# Properties predicted by machine learning for known or invented materials (not calculations)

According to ML-DFT (r2SCAN), CaPd2Al3 in Cmcm has a smallest eigenvalue of the unscreened plasma frequency tensor of 3.70 eV.